Surrogate-model predictions

According to ML-HSE06, Sr on Cd's site next to a vacancy of Te in zinc-blende CdTe has a fixed-charge binding energy (q = +2) of 0.31 eV.
At the ML-HSE06 level, the Re_Si substitutional defect immediately neighbouring a single N atom replacing O in alpha-quartz SiO2 in P3221 shows a binding energy associated with N_O(-1) + Re_Si(+1) → N_O–Re_Si(0) of 2.49 eV.
According to ML-HSE06, interstitial C and F occupying one N site side by side in wurtzite GaN in P63mc has a binding energy (positive if they attract) (F_N(+2) + C_i(0) → F_N–C_i(+2)) of 0.93 eV.
According to ML-predicted HSE06, the nearest-neighbour pair of the Cl interstitial and a single C interstitial in θ-Al2O3 (remark: shallow levels aren't counted) has a location of ε(+2/+1) above the valence band edge of 1.72 eV.
At the ML-predicted HSE06 level, the first-neighbour pair formed by the Na interstitial and substitutional C on the Hf site in HfO2 in Pca21 (remark: shallow levels aren't counted) shows a transition level above valence band (+1/-1) of 4.11 eV.
According to ML-predicted HSE06, the Se_S-O_i complex in 2H-MoS2 in P63/mmc has a binding energy for E_F pinned at the valence band's top of -0.07 eV.
According to ML-predicted HSE06, Mn interstitial in charge state +2 in tetragonal ZrO2 has a hopping barrier for long-range diffusion of 2.15 eV.
At the surrogate HSE06 level, interstitial Li immediately neighbouring W occupying one Ga site in β-Ga2O3 (remark: shallow levels aren't counted) shows a E(+4/+3) − E_VBM of 1.48 eV.
At the estimated HSE06 level, the N_C-Sb_C pair in 3C-SiC shows a binding energy of the neutral pair of -0.01 eV.
At the estimated r2SCAN level, Se substituting Co and migrating via a Co vacancy in Co in P63/mmc (hcp) shows a hopping barrier for long-range diffusion of 0.85 eV.
According to surrogate HSE06, a C_O substitution next to Ca in place of one Hf atom in HfZrO4 in Pc (an ordered alloy) has a binding energy (positive if they attract) (C_O(-2) + Ca_Hf(-2) → C_O–Ca_Hf(-4)) of -1.23 eV.
At the ML-predicted HSE06 level, a single Na interstitial paired with La on the Sn sublattice at nearest-neighbour distance in rutile SnO2 in P42/mnm (remark: shallow levels aren't counted) shows a +2/+1 level relative to the VBM of 0.08 eV.
At the estimated HSE06 level, a vacancy left by a missing Hf atom next to Fe at a site normally held by Si in hafnon, HfSiO4 (remark: shallow levels aren't counted) shows a -1/-2 transition level relative to the CBM (downward) of 5.4 eV.
According to ML-estimated r2SCAN, Pd migration by the interstitial mechanism in AlN in P63mc (wurtzite, charge +2) has an energy barrier for diffusion (excluding formation) of 1.56 eV.
According to ML-HSE06, Hf on Ga's site next to Te on P's site in cubic GaP has a binding energy when E_F lies at the valence band's top of -0.44 eV.
At the ML-estimated HSE06 level, Fe occupying one Ge site and one N atom in place of a host O atom on neighbouring sites in α-quartz GeO2 in P3121 shows an association energy for Fe_Ge(0) + N_O(0) → Fe_Ge–N_O(0) of 0.73 eV.